Surrogate-model predictions

ML-r2SCAN predicts that iron migration by the interstitial mechanism in ZrO2 [P21/c] (monoclinic, charge +1) has a diffusion barrier of 2.72 eV.

ML-HSE06 gives Zr on interstitial sites with charge +1 in zinc-blende GaP a migration barrier of 2.08 eV.

surrogate HSE06 gives P_int [+3] in InGaZnO4 [P2/m] (ordered crystalline) a migration barrier of 1.72 eV.

ML-estimated r2SCAN gives Cd migration by the interstitial mechanism in SiGe [F-43m] (ordered zinc-blende, charge +2) a hopping barrier for long-range diffusion of 0.57 eV.

ML-predicted HSE06 predicts that Cr_i in charge state 0 in BN [F-43m] (zinc-blende) has a migration barrier of 2.05 eV.

ML-estimated r2SCAN gives P(Au) diffusing via V(Au) in Au [Fm-3m] (fcc) a migration barrier of 0.27 eV.

ML-HSE06 gives mobile interstitial P, q = +5 in Si2N2O [Cmc21] (orthorhombic) a diffusion barrier of 2.3 eV.

ML-r2SCAN gives the interstitial P atom, q = -1 in CdTe (zinc-blende) an energy barrier for diffusion (excluding formation) of 0.73 eV.

ML-estimated HSE06 gives Mo in interstitial configuration in charge state +2 in BeO [P63mc] (wurtzite) a migration barrier of 1.92 eV.

estimated r2SCAN predicts that interstitial Al in the +3 charge state in Cu2O [Pn-3m] (cuprite) has an energy barrier for diffusion (excluding formation) of 0.74 eV.

ML-estimated r2SCAN predicts that Ta in interstitial configuration with charge +3 in In2O3 [Ia-3] (bixbyite) has a rate-limiting migration barrier of 1.77 eV.

surrogate r2SCAN gives interstitial Sr diffusion in WS2 [P63/mmc] (bulk 2H, charge +2) a migration enthalpy of 1.42 eV.